Surrogate-model predictions

zinc-blende AlAs, La on Al's site next to Sb on Al's site by ML-predicted HSE06 => fixed-charge binding energy for La_Al(0) + Sb_Al(+1) → La_Al–Sb_Al(+1) 0.07 eV
wurtzite ZnO, Ag at a Zn site next to Se replacing an O atom by ML-HSE06 => binding energy associated with Ag_Zn(+1) + Se_O(+2) → Ag_Zn–Se_O(+3) 1.29 eV
cubic BAs [F-43m], extra B atom between lattice sites directly beside the K_i defect by estimated HSE06 => complex binding energy for total charge +2 -0.11 eV
ZrO2 [P42/nmc], Sb migration by the interstitial mechanism, tetragonal, charge +5 by estimated r2SCAN => migration barrier 2.76 eV
α-quartz SiO2 [P3221], C on the O site next to a Fe_Si substitution by ML-HSE06 => neutral complex dissociation energy 2.6 eV
A-type La2O3, Ca on the La sublattice paired with one W atom in place of a host La atom at nearest-neighbour distance by surrogate HSE06 (remark: shallow levels aren't counted) => thermodynamic +1/0 level above the valence band 3.12 eV
orthorhombic Si2N2O, Mo on Si's site next to a vacancy of N by surrogate HSE06 (remark: shallow levels aren't counted) => ε(-1/-2) measured down from the conduction band edge 1.16 eV
polar orthorhombic HfO2, substitutional In on the Hf sublattice next to Na at a Hf site by estimated HSE06 (remark: shallow levels aren't counted) => (0/-1) level measured from the valence band maximum 0.93 eV
crystalline InGaZnO4, with Ga and Zn ordered in rows, nearest-neighbor pair of rhenium replacing an indium atom and hafnium in place of one indium atom by ML-estimated HSE06 => binding energy for E_F pinned at the valence band's top -1.85 eV
wurtzite GaN, Na_Ga-Be_i complex by ML-predicted HSE06 => energy lowering upon pairing, Na_Ga(-1) + Be_i(+2) → Na_Ga–Be_i(+1) 2.38 eV
bixbyite Y2O3, Zn on Y's site next to a vacancy of Y by ML-estimated HSE06 => defect-pair binding energy for Zn_Y(-1) + v_Y(-2) → Zn_Y–v_Y(-3) 0.3 eV
C [Fd-3m], B in place of one C atom next to an O interstitial by ML-HSE06 => binding energy associated with B_C(-1) + O_i(0) → B_C–O_i(-1) 0.28 eV